A fitted model's guesses for possibly hypothetical materials:

ML-r2SCANh gives TlAlO3 (space group Pnma, #62) an electronic permittivity of 4.92.

ML-r²SCAN gives PbSeO3 (space group P2_1/m, #11) an electronic permittivity of 4.45.

ML-r²SCAN gives LiScTe2 (space group R-3m, #166) an electronic permittivity by r2SCAN of 8.8.

ML-HSE gives Cs2MoCl6 (space group I4/mmm, #139) an electronic permittivity of 3.04.

ML-HSE gives Tl2Mg2(CrO4)3 (space group P2_13, #198) an electronic permittivity of 3.67.

ML-r²SCAN gives KH4F5 (space group Cm, #8) an electronic permittivity of 1.86.

ML-r²SCAN predicts that Ba2Mg2As2Se (space group P-1, #2) has an electronic permittivity by r2SCAN of 6.88.

ML-HSE predicts that RbCoC4O4 (space group C2/c) has an electronic permittivity of 2.49.

ML-HSE gives La2HfO5 (space group Pnma, #62) an electronic permittivity of 3.84.

ML-HSE predicts that Fr2HfTe3O12 (space group R-3m, #166) has an electronic permittivity of 3.61.

ML-r2SCAN and HSE06 predicts that Pb3MgSn2O9 (space group P63/mmc) has an electronic permittivity of 4.98.

ML-HSE predicts that Fr6K2Na6Pb3Br20 (space group P-1, #2) has an electronic permittivity of 3.12.

ML-HSE predicts that CsSiSnH2CCl6 (space group P-1, #2) has an electronic permittivity of 2.96.

ML-HSE06, on the structure from r2SCAN predicts that C2H7NO3S (space group P-1, #2) has an electronic permittivity in HSE06 of 2.40.

ML-HSE gives Na10Cu4Si4O17 (space group P-43m) an electronic permittivity of 2.67.

ML-r²SCAN gives Sr2LiAgB6Te12 (space group C2) an electronic permittivity of 7.69.

ML-r²SCAN predicts that MgIn2O2S2 (space group Imma, #74) has an electronic permittivity by r2SCAN of 5.30.

ML-HSE predicts that RbGaAs2O7 (space group P-1, #2) has an electronic permittivity of 2.81.

ML-r²SCAN gives Gd2Ge2O7 (space group P4_12_12, #92) an electronic permittivity by r2SCAN of 3.62.

ML-HSE gives CoMn2O5 (space group P-1) an electronic permittivity of 6.61.

ML-r²SCAN gives YTaAl2ZnO8 (space group P2_1/c, #14) an electronic permittivity by r2SCAN of 3.79.

ML-HSE gives K4Sr3Mn3Sb3F9 (space group P4/nmm, #129) an electronic permittivity of 4.59.

ML-r2SCANh predicts that SrAu2SnS4 (space group I222) has an electronic permittivity of 6.00.

ML-r²SCAN predicts that Hf2Zn5O9 (space group Pmmn, #59) has an electronic permittivity by r2SCAN of 4.18.